A fitted model's guesses for known or invented materials.

Sc(0001)/Pt-terminated PtCoO2(0001) (delafossite structure) by ML-r²SCAN+rVV10 (remark: this method failed a lab check) → work of separation 6.11 J/m²
SrMn2Al9 (11-21) surface [P6/mmm, hexagonal] by ML-r2SCAN → surface energy 1.23 J/m²
a-SiBON (28.9 at.% Si, 7.7 at.% B, 51.3 at.% O and 12 at.% N) by ML-r²SCAN+rVV10 (remark: a learned potential made the glass) → Young modulus 79 GPa
BaAgGe3 [Pmn21] by ML-r²SCAN+rVV10 → Drude plasma energy ħΩ_p 3.93 eV